# Approximate values from a learned model (not calculations)

Au₅Fe₄GaMn₂Y₂ (I4/mmm, #139); ML-r2SCAN; average interband ε₂ between 800 and 2500 nm: 40
Rh₁₅V (Cmmm, #65); ML-r2SCAN; average interband ε₂ between 800 and 2500 nm: 100
Ag₃NiSc₁₀ (P6₃/mmc, #194); ML-r2SCAN; average interband ε₂ between 800 and 2500 nm: 37
Ga₂Mn₅V (I4/mmm, #139); ML-r2SCAN; average interband ε₂ between 800 and 2500 nm: 30
Al₃BaGeB (Cmcm, #63); ML-r2SCAN; average interband ε₂ between 800 and 2500 nm: 23
Nb₂Si (Cmcm, #63); ML-r2SCAN; average interband ε₂ between 800 and 2500 nm: 43
ZrYMg₂As₄ (P2/m, #10); ML-r2SCAN; average interband ε₂ between 800 and 2500 nm: 13
Rh₄Y₃Ge₄ (Immm, #71); ML-r2SCAN; average interband ε₂ between 800 and 2500 nm: 34
AuAg₂Cu₃Ga₃Ca₃ (R3m, #160); ML-r2SCAN; average interband ε₂ between 800 and 2500 nm: 35
V₃ZrC (Pnma, #62); ML-r2SCAN; average interband ε₂ between 800 and 2500 nm: 44
Rh₆Fe₃Hf₂ (P4₁32, #213); ML-r2SCAN; average interband ε₂ between 800 and 2500 nm: 46
LaPt11 (I41/amd); ML-r2SCAN; average interband ε₂ between 800 and 2500 nm: 62
SrAl3Ag2Pd4 (P31m); ML-r2SCAN; average interband ε₂ between 800 and 2500 nm: 36
In₃PdCe₂P₄ (P4̄m2, #115); ML-r2SCAN; average interband ε₂ between 800 and 2500 nm: 23
Rh₉MoTi₂ (P4/mmm, #123); ML-r2SCAN; average interband ε₂ between 800 and 2500 nm: 50
SrCuP (P-6m2); ML-r2SCAN; average interband ε₂ between 800 and 2500 nm: 0
La6Sc3Ni6Sn (P4/mmm); ML-r2SCAN; average interband ε₂ between 800 and 2500 nm: 39
SnGa₂Sm₃ (P3̄m1, #164); ML-r2SCAN; average interband ε₂ between 800 and 2500 nm: 35
MgZr (P4/nmm, #129); ML-r2SCAN; average interband ε₂ between 800 and 2500 nm: 38
Ir₃Ag₂Cu₂Mg₉Ca (I4₁/amd, #141); ML-r2SCAN; average interband ε₂ between 800 and 2500 nm: 47
Al₃ScSr (I4mm, #107); ML-r2SCAN; average interband ε₂ between 800 and 2500 nm: 27
InRh₂Y₂ (Immm, #71); ML-r2SCAN; average interband ε₂ between 800 and 2500 nm: 31
Pt₄Pd₄Ca₃ (I4̄3m, #217); ML-r2SCAN; average interband ε₂ between 800 and 2500 nm: 41
Hf2InAg (P4/mmm); ML-r2SCAN; average interband ε₂ between 800 and 2500 nm: 32
Nb₂P₃ (Cmcm, #63); ML-r2SCAN; average interband ε₂ between 800 and 2500 nm: 25
V₁₄PtHf (Cmmm, #65); ML-r2SCAN; average interband ε₂ between 800 and 2500 nm: 50
Pt₃In₄AgBa₂ (P4̄m2, #115); ML-r2SCAN; average interband ε₂ between 800 and 2500 nm: 37
Ca5Sc3Al8Cu6Pt2 (Pm); ML-r2SCAN; average interband ε₂ between 800 and 2500 nm: 38
La2NiCuN (P4/mmm); ML-r2SCAN; average interband ε₂ between 800 and 2500 nm: 22
F₂SrGa₂ (P6/mmm, #191); ML-r2SCAN; average interband ε₂ between 800 and 2500 nm: 6
Ga₃Y₆TeAs₂ (C2/m, #12); ML-r2SCAN+rVV10; average interband ε₂ between 800 and 2500 nm: 20
ZnRh₃Ti₂ (P3̄m1, #164); ML-r2SCAN; average interband ε₂ between 800 and 2500 nm: 31